ML estimates for real and hypothetical materials (not simulated directly).

NaSbO₃/NaTaO₃ heterojunction, (001) orientation, at the in-plane lattice constant of Ba₀.₅Sr₀.₅Zr₀.₅Ge₀.₅O₃ by an ML model of a dielectric-dependent hybrid with spin–orbit coupling (remark: this method failed a lab check) → hole barrier from the first layer into the second -0.37 eV
β-Al₁.₅In₀.₂₅Ga₀.₂₅O₃/β-Al₀.₇₅In₀.₂₅GaO₃ heterojunction, (010) orientation, at the in-plane lattice constant of β-Al₀.₇₅Ga₁.₂₅O₃ by an ML model of a dielectric-dependent hybrid with spin–orbit coupling (remark: this method failed a lab check) → hole barrier from the first layer into the second -0.23 eV
SrTi₀.₂₅Ge₀.₇₅O₃/Ba₀.₅Pb₀.₅TiO₃ heterojunction, (001) orientation, at the in-plane lattice constant of SrTiO₃ by an ML model of a dielectric-dependent hybrid with spin–orbit coupling (remark: this method failed a lab check) → hole barrier from the first layer into the second -0.95 eV
PbHfO3/KTaO3 on AgSbO3(001) by an ML model of a dielectric-dependent hybrid with spin–orbit coupling (remark: this method failed a lab check) → hole barrier from the first layer into the second 1.13 eV
β-Al₀.₇₅In₀.₂₅GaO₃/β-(Al₀.₃₇₅Ga₀.₆₂₅)₂O₃ heterojunction, (010) orientation, at the in-plane lattice constant of β-Al₀.₇₅Ga₁.₂₅O₃ by an ML model of a dielectric-dependent hybrid with spin–orbit coupling (remark: this method failed a lab check) → hole barrier from the first layer into the second 0.03 eV
NaSbO3/KSbO3 on K0.5Ag0.5NbO3(001) by an ML model of a dielectric-dependent hybrid with spin–orbit coupling (remark: this method failed a lab check) → hole barrier from the first layer into the second -0.25 eV
La0.5Y0.5ScO3/CaSnO3 on AgNbO3(001) by an ML model of a dielectric-dependent hybrid with spin–orbit coupling (remark: this method failed a lab check) → hole barrier from the first layer into the second 0.89 eV
β-Al₁.₂₅In₀.₅Ga₀.₂₅O₃/β-Al₁.₅In₀.₂₅Ga₀.₂₅O₃ heterojunction, (010) orientation, at the in-plane lattice constant of β-Al₁.₂₅Ga₀.₇₅O₃ by an ML model of a dielectric-dependent hybrid with spin–orbit coupling (remark: this method failed a lab check) → hole barrier from the first layer into the second 0.12 eV
β-Al₀.₇₅In₀.₂₅GaO₃/β-(Al₀.₃₇₅Ga₀.₆₂₅)₂O₃ heterojunction, (010) orientation, at the in-plane lattice constant of β-Al₀.₅Ga₁.₅O₃ by an ML model of a dielectric-dependent hybrid with spin–orbit coupling (remark: this method failed a lab check) → hole barrier from the first layer into the second 0.01 eV
Ba₀.₅Ca₀.₅Hf₀.₂₅Sn₀.₇₅O₃/SrSnO₃ heterojunction, (001) orientation, at the in-plane lattice constant of SrHfO₃ by an ML model of a dielectric-dependent hybrid with spin–orbit coupling (remark: this method failed a lab check) → hole barrier from the first layer into the second 0.00 eV
Sr0.5Pb0.5SnO3/CaZr0.75Sn0.25O3 on PrScO3(001) by an ML model of a dielectric-dependent hybrid with spin–orbit coupling (remark: this method failed a lab check) → hole barrier from the first layer into the second 1.04 eV
β-(Al₀.₇₅In₀.₂₅)₂O₃/β-AlIn₀.₅Ga₀.₅O₃ heterojunction, (−201) orientation, at the in-plane lattice constant of β-Ga₂O₃ by an ML model of a dielectric-dependent hybrid with spin–orbit coupling (remark: this method failed a lab check) → hole barrier from the first layer into the second -0.29 eV
Ba₀.₅Sr₀.₅TiO₃/PbZrO₃ heterojunction, (001) orientation, at the in-plane lattice constant of PbSnO₃ by an ML model of a dielectric-dependent hybrid with spin–orbit coupling (remark: this method failed a lab check) → hole barrier from the first layer into the second -0.48 eV
β-In0.25Ga1.75O3/β-AlGaO3 on β-Al0.25In0.5Ga1.25O3(−201) by an ML model of a dielectric-dependent hybrid with spin–orbit coupling (remark: this method failed a lab check) → hole barrier from the first layer into the second 0.19 eV
β-Al0.25In0.5Ga1.25O3/β-Al0.75Ga1.25O3 on β-Ga2O3(001) by an ML model of a dielectric-dependent hybrid with spin–orbit coupling (remark: this method failed a lab check) → hole barrier from the first layer into the second 0.24 eV
LaAlO₃/YInO₃ heterojunction, (001) orientation, at the in-plane lattice constant of LaAl₀.₇₅Y₀.₂₅O₃ by an ML model of a dielectric-dependent hybrid with spin–orbit coupling (remark: this method failed a lab check) → hole barrier from the first layer into the second -0.18 eV
Y₀.₅Bi₀.₅InO₃/KTa₀.₇₅Nb₀.₂₅O₃ heterojunction, (001) orientation, at the in-plane lattice constant of KNbO₃ by an ML model of a dielectric-dependent hybrid with spin–orbit coupling (remark: this method failed a lab check) → hole barrier from the first layer into the second 0.84 eV
β-Al₀.₇₅In₀.₂₅GaO₃/β-Al₀.₂₅In₀.₅Ga₁.₂₅O₃ heterojunction, (−201) orientation, at the in-plane lattice constant of β-In₀.₂₅Ga₁.₇₅O₃ by an ML model of a dielectric-dependent hybrid with spin–orbit coupling (remark: this method failed a lab check) → hole barrier from the first layer into the second -0.27 eV
BaTiO₃/NaTaO₃ heterojunction, (001) orientation, at the in-plane lattice constant of SrTiO₃ by an ML model of a dielectric-dependent hybrid with spin–orbit coupling (remark: this method failed a lab check) → hole barrier from the first layer into the second 0.69 eV
Ba0.5Ca0.5Sn0.5Ti0.5O3/LaScO3 on Sr0.5Pb0.5Hf0.5Sn0.5O3(001) by an ML model of a dielectric-dependent hybrid with spin–orbit coupling (remark: this method failed a lab check) → hole barrier from the first layer into the second -0.27 eV
Ca₀.₅Pb₀.₅Zr₀.₂₅Hf₀.₇₅O₃/YSc₀.₂₅In₀.₇₅O₃ heterojunction, (001) orientation, at the in-plane lattice constant of SrZrO₃ by an ML model of a dielectric-dependent hybrid with spin–orbit coupling (remark: this method failed a lab check) → hole barrier from the first layer into the second 0.82 eV
La₀.₅Y₀.₅Al₀.₅Sc₀.₅O₃/Ba₀.₅Pb₀.₅HfO₃ heterojunction, (001) orientation, at the in-plane lattice constant of KNb₀.₂₅Sb₀.₇₅O₃ by an ML model of a dielectric-dependent hybrid with spin–orbit coupling (remark: this method failed a lab check) → hole barrier from the first layer into the second -0.58 eV
SrHf₀.₅Ti₀.₅O₃/KTaO₃ heterojunction, (001) orientation, at the in-plane lattice constant of PbTiO₃ by an ML model of a dielectric-dependent hybrid with spin–orbit coupling (remark: this method failed a lab check) → hole barrier from the first layer into the second 0.03 eV
KTa₀.₅Nb₀.₅O₃/SrHf₀.₂₅Ge₀.₇₅O₃ heterojunction, (001) orientation, at the in-plane lattice constant of PbSnO₃ by an ML model of a dielectric-dependent hybrid with spin–orbit coupling (remark: this method failed a lab check) → hole barrier from the first layer into the second 0.00 eV
SrHf₀.₅Ti₀.₅O₃/PbHfO₃ heterojunction, (001) orientation, at the in-plane lattice constant of LaLu₀.₇₅Y₀.₂₅O₃ by an ML model of a dielectric-dependent hybrid with spin–orbit coupling (remark: this method failed a lab check) → hole barrier from the first layer into the second -0.73 eV
β-AlGaO₃/β-Ga₂O₃ heterojunction, (010) orientation, at the in-plane lattice constant of β-Al₀.₇₅Ga₁.₂₅O₃ by an ML model of a dielectric-dependent hybrid with spin–orbit coupling (remark: this method failed a lab check) → hole barrier from the first layer into the second -0.01 eV
CaHf₀.₇₅Sn₀.₂₅O₃/CaSnO₃ heterojunction, (001) orientation, at the in-plane lattice constant of LaAlO₃ by an ML model of a dielectric-dependent hybrid with spin–orbit coupling (remark: this method failed a lab check) → hole barrier from the first layer into the second 0.32 eV
SrHfO₃/LaAl₀.₅Y₀.₅O₃ heterojunction, (001) orientation, at the in-plane lattice constant of NdScO₃ by an ML model of a dielectric-dependent hybrid with spin–orbit coupling (remark: this method failed a lab check) → hole barrier from the first layer into the second -0.48 eV
SrZrO₃/Ba₀.₅Sr₀.₅Sn₀.₅Ti₀.₅O₃ heterojunction, (001) orientation, at the in-plane lattice constant of SrSnO₃ by an ML model of a dielectric-dependent hybrid with spin–orbit coupling (remark: this method failed a lab check) → hole barrier from the first layer into the second -0.23 eV
BaZr₀.₂₅Ti₀.₇₅O₃/PbHfO₃ heterojunction, (001) orientation, at the in-plane lattice constant of PrScO₃ by an ML model of a dielectric-dependent hybrid with spin–orbit coupling (remark: this method failed a lab check) → hole barrier from the first layer into the second -0.77 eV
PbTiO₃/AgTaO₃ heterojunction, (001) orientation, at the in-plane lattice constant of PbGeO₃ by an ML model of a dielectric-dependent hybrid with spin–orbit coupling (remark: this method failed a lab check) → hole barrier from the first layer into the second 0.54 eV
SrZr₀.₇₅Ti₀.₂₅O₃/KTaO₃ heterojunction, (001) orientation, at the in-plane lattice constant of KNbO₃ by an ML model of a dielectric-dependent hybrid with spin–orbit coupling (remark: this method failed a lab check) → hole barrier from the first layer into the second -0.12 eV